formula & space group & functional & worst-axis resistivity scaling figure of merit ρ$_{0}$ × λ [×10⁻¹⁶ Ω m²] \\
\hline
Nb$_{5}$Co & Cmmm, orthorhombic & ML-r²SCAN & 13.0 \\
Sb$_{5}$Mg$_{4}$Ge & P4/mmm, tetragonal & ML-r²SCAN & 61 \\
Hf$_{3}$Si$_{2}$Ge$_{4}$ & C2/m, monoclinic & ML-r²SCAN & 26.5 \\
Mg$_{5}$FeCu$_{4}$ & P4/mmm, tetragonal & ML-r²SCAN & 16.3 \\
Tm$_{2}$BN & C2/m, monoclinic & ML-r²SCAN+rVV10 & 53 \\
Ba$_{4}$CaGaO & Cmcm, orthorhombic & ML-r²SCAN & 82 \\
BaAuIr3 & P21/m & ML-r²SCAN+rVV10 & 90 \\
Sr2Ru5Ga9 & I4/mmm & ML-r²SCAN & 55 \\
Zr$_{2}$CoGa$_{3}$ & P6$_{3}$/mmc, hexagonal & ML-r²SCAN & 33.8 \\
Y$_{3}$Zn$_{8}$B$_{6}$ & Fmmm, orthorhombic & ML-r²SCAN & 37.6 \\
Sr$_{3}$La$_{2}$Mg$_{3}$Sc$_{4}$ & Pmm2, orthorhombic & ML-r²SCAN & 68 \\
NbF5Al4 & Pmmm & ML-r²SCAN & 329 \\